Surrogate-model predictions

We ran estimated r2SCAN+rVV10 on P63/mmc Sr(10-10) on Fm-3m Ir(110) and found that its work of interfacial separation is 3.5 J m⁻².